ML-r2SCAN meta-GGA gives tetragonal GaInSc14 [P4/mmm, #123] an rms band velocity at the Fermi level of 1.8 ×10⁵ m/s. ML-r2SCAN+U gives monoclinic Mg4NiO6H2 [C2/m, #12] a θCW of 1 K. ML-r2SCAN meta-GGA gives tetragonal AgYAs2 [I4/mmm, #139] an E_coh of 4.0 eV atom⁻¹. ML-r2SCAN meta-GGA predicts that trigonal SnRhLa [P-3, #147] has a resistivity–mean free path product along the best axis of 26 ×10⁻¹⁶ Ω m².